About these data: all values are estimated by a machine-learned model of the named method and are neither calculated nor measured. Some random noise has been added.

Within estimated HSE06, the defect-pair binding energy for a single Si atom replacing S in the first coordination shell of the Cl_S substitutional defect in bulk 2H-MoS2 (remark: all defects neutral) comes to 1.1 eV.
The estimated r2SCAN data give the relaxed separation energy per unit area for the Sb(0001)/Si-ended W5Si3(110) (W5Si3 structure) interface with 1.12 ML of Cl (remark: not checked against measurements) as 0.2 J/m².
Q: What is the estimated HSE06 binding energy (energy released when two neutral defects form a neutral pair) for Sb on the F sublattice and the Mn-on-Ca substitution side by side in CaF2 (Fm-3m)? A: about 7.76 eV.
Q: What is the estimated r2SCAN interfacial segregation energy for the As-on-Si substitution at the Hf5Ga3/SiGe(110) interface (remark: an idealized interface)? A: -0.9 eV.
In the case of a single W interstitial held at the Ga3V complex in germanium, the interstitial detachment energy (cost of moving the added interstitial far from the cluster, all species neutral) from estimated HSE06 is about 2.6 eV.
When Sn occupying one Ge site next to substitutional Y in germanium is treated with estimated HSE06, the association energy (energy released on pairing, with all species neutral) is 0.3 eV.
If estimated HSE06 is used for the F interstitial and the S_Ge substitutional defect side by side in SiGe (F-43m), the resulting binding energy (separated minus paired, all defects neutral) is 2.37 eV.
Using estimated HSE06, we find that the pair stabilization energy (energy saved by combining two neutral defects into a neutral complex) for SiGe (F-43m) containing the La-on-Si substitution and a single Pd atom replacing Si as nearest neighbours is 1.41 eV.
Q: What is the estimated r2SCAN segregation energy for an interface between LaGe (relaxed from COD 7222537) and Si(110) containing N at an interstitial site (remark: an idealized interface)? A: -2.21 eV.
Within the estimated HSE06 approximation, the neutral-pair binding energy (positive when the pair is more stable than its separate neutral parts) for the Zn-on-Ge substitution next to one Co atom in an interstitial position in SiGe, ordered as zinc blende (the real alloy is random) takes the value about 1.71 eV.
Note on Cl occupying one O site in the first coordination shell of Be at a site normally held by Zr in zircon, ZrSiO4: pair binding energy (neutral charge states, negative if unbound) with estimated HSE06 is 6.7 eV.
The value we adopt for the estimated HSE06 complex binding energy (sum of the two neutral formation energies minus that of the neutral pair) of quartz-type GeO2 with substitutional Mg on the Ge site sitting right next to the Si_O substitutional defect is 7.7 eV.
